Estimates from a network trained on simulations for real and hypothetical materials (not first-principles results):

At the ML-r2SCAN+rVV10 with HSE06 band edges level, Pb(001) on Si2N2O(010) (sinoite structure) shows an n-type Schottky barrier height of 4.2 eV.

According to ML-r2SCAN with HSE06 band edges, interstitial F in Pb2OF2 (P1) (remark: further charges may be stable) has an ε(+/0) − E_v of 0.8 eV.

At the ML-r2SCAN+rVV10 level, the Zn(0001)/PtTe₂ monolayer junction shows an energy per unit area to separate the interface into unrelaxed slabs of 0.6 J/m^2.

According to ML-r2SCAN+rVV10, monolayer ZrS2 on Ag(111) has an energy per unit area to separate the interface into unrelaxed slabs of 0.9 J/m^2.

According to ML-DFT-r2SCAN, the orthorhombic La₃InS₆(010) surface (Pnnm) (from the bulk band edges) has an ionization potential of 5.9 eV.

At the ML-r2SCAN+rVV10 with HSE06 band edges level, the Pd(111)/PdSe₂ monolayer junction (remark: this method failed a lab check) shows an n-type Schottky barrier height of 1.0 eV.

At the ML-DFT-r2SCAN level, the orthorhombic MgFeO₂(311) surface (Fddd) shows an ionization potential of 2.9 eV.

At the ML-DFT-r2SCAN level, the (100) surface of RuWO6 (P21/c) shows a work function φ of 6.9 eV.

According to ML-DFT-r2SCAN, the orthorhombic Cu₆InGa(032) surface (Pmm2) has a work function φ of 4.6 eV.

At the ML-r2SCAN+rVV10 level, amorphous Nb₀.₉₈Ta₀.₀₂Ox (remark: a learned potential made the glass) shows a density ρ of 4.2 g/cc.

According to ML-r2SCAN+rVV10, monoclinic Cu₂ReO₅(OH) (Cm) has a valence-band hole effective mass of 6 mₑ.

According to ML-r2SCAN+rVV10, the monoclinic RbCO₂N₄(113̄) surface (C2/c) has an ionization potential of 5.5 eV.